Estimates, from a fitted model

ML-estimated index n
Cs₂Cd₂S₃O₁₂: 1.6
CsAgC₂O₂: 1.8
CaHPS₄ (P1̄, no. 2): 2.1
Sr₃Fe₂Ge₃O₁₂: 1.9
Rb₂CuCl₄(Na₂O)₂: 1.6
Ba0.08O4Sr0.92Tl2: 2.5
KNaH₄F₆: 1.3
KGa₂NO₆: 1.7
FeGe2HSe6: 2.8
Cs₂CuCl₄H₄O₂ (P4₂/mnm, no. 136): 1.6
In₁.₉₅Pb₀.₀₅O₃.₁₀₄: 2.1
Rb₃Ge₂Bi₂Cl₁₇: 1.8
Ba2MgP2: 3.0
AgIn₀.₀₄Ga₀.₉₆S₂: 2.4
Y₂CNa₂O₂: 2.4
Mn₁.₉₈Li₀.₀₂Mg₀.₀₁Al₀.₀₁SiO₄: 1.8
RuSe₀.₃₈₄S₁.₅₃₆: 3.8
Y₀.₉Bi₀.₁OF (R3̄m, no. 166): 1.8
Cr₀.₉₄Li₂O₄V₀.₀₆: 1.9
Cs₆SbS₂O₈F: 1.7
K₃Ti₂CNO₆: 1.8
Rb₂WO₆H₄: 1.6
Cu₂CdI₄: 2.3
Cd₂SnSe₃F₂: 2.6